ordered Mg0.5Cd1.5AlAgS4 [C2, monoclinic], 300 K; ML-r2SCAN meta-GGA; thermal-conductivity-weighted median phonon lifetime: 38.4 ps